Estimates, from a fitted model

# ML-estimated highest phonon frequency [cm⁻¹]; ML-estimated atomic volume [Å³ per atom]; ML-estimated modulus of rigidity [GPa]; ML-estimated room-temperature thermal conductivity [W/m·K]; ML-estimated hardness [GPa]
Fe2MoO6: 849 10.97 68 6.2 7.0
Ba2CaO3: 340 18.73 44.5 1.97 4.32
Sr3Al2S5.82O0.18: 524 23.9 24.1 1.23 3.10
TlAs2: 236 25.4 15.8 1.77 1.72
Tb3Cr5O12: 727 11.34 97 5.1 15.3
KClF6 (R-3, no. 148): 677 14.52 8.5 1.14 0.92
Ba4O9V2: 859 17.02 29.7 1.74 3.92
K4MnNi6S10: 416 21.1 15.2 2.01 1.93
Ag2NiGeS4: 410 20.2 18.4 0.61 2.25
S4SbSm: 389 23.9 21.5 1.31 2.20
Nb6AsP3O25: 1163 13.10 57 3.10 8.1
TaS2.9O0.1 (P21/m): 584 19.65 26.9 2.13 3.35
AlSi2: 421 17.44 45.2 55 5.7
Ga6VYb2: 254 18.31 46.7 11.4 3.74
BeAg2Cl4: 552 23.0 5.6 0.413 0.74
HfSnTe4: 195 30.8 17.7 0.98 1.57
NiH6S4: 2780 13.48 10.7 2.49 1.41
In4Bi2O9: 709 13.84 52 2.92 6.1
Cs2NaC6N6O: 2415 20.4 5.5 1.13 1.44
La2HfTiO7: 778 13.41 81 1.47 8.9
MgBeCu2F8: 809 11.41 34.7 2.87 4.58
Ce(OCl)3: 908 22.0 11.0 1.92 1.95
KNd2AsSe5: 243 27.5 20.2 0.84 2.13
LiNbGe3O9: 1001 12.93 42.4 2.35 7.3
Fe9SbS13: 416 17.30 28.6 2.60 3.17
CsTbEu2Ge2Se7: 273 29.2 17.6 0.79 1.89
FeV2PbO7: 923 13.54 33.8 1.85 4.82
Lu2TaPO8: 1032 11.79 73 3.23 8.3
ZnPO3: 1083 11.76 39.5 3.60 7.7
SrWS4: 486 25.2 14.6 1.82 1.68
Sm2BiCoO6: 656 13.21 60 1.44 7.9
Pr2Zr2S7: 381 22.0 38.2 1.05 3.60